Machine-learning estimates, not calculations

When the C54-type TiSi2(010)/Ba(110) interface is calculated with estimated r2SCAN+rVV10 (remark: this method has passed no lab check, and failed one on pairs that react), the interface separation energy is 1.99 J/m^2.
When ZrIr3(100)/Ru(10-11) is calculated with estimated r2SCAN+rVV10, the work of separation per unit area is 5.71 J/m^2.
When cubic SrZrO3(110)/LiI(100) is calculated with estimated r2SCAN+rVV10, the work of separation per unit area is 0.65 J/m^2.
When YPt2(111)/CrCl3(0001) is calculated with estimated r2SCAN+rVV10 (remark: this method failed a lab check: work of separation), the work of separation per unit area is 0.72 J/m^2.